Properties predicted by machine learning for known or invented materials (not calculations):

amorphous Ga12Mg12Te76 | ML-r2SCAN+rVV10 (remark: a learned potential made the glass) | gravimetric density 5.33 g cm⁻³
melt-quenched amorphous Sr0.72Ti0.19La0.09 | ML-r2SCAN (remark: a learned potential made the glass) | gravimetric density 3.28 g cm⁻³